Machine-learning estimates, not calculations

Crystal; Functional; Remark; Work of separation [J m-2]
NiMnSb (100) on an Ag (111) substrate; ML-predicted r²SCAN+rVV10; -; 2.23
Fm-3m Al(111) on P3121 GaPO4(10-12); ML-predicted r²SCAN+rVV10; this method failed a lab check: work of separation; 1.66